Estimates for ideal, clean interfaces

R-3m Bi3Se4(0001) on R3m NiS(11-20)
functional: surrogate r2SCAN+rVV10
work of separation: 0.5 J/m²

orthorhombic strontium hafnate (001) on cubic lead sulfide (110)
functional: surrogate r2SCAN+rVV10
work of separation: 1.1 J/m²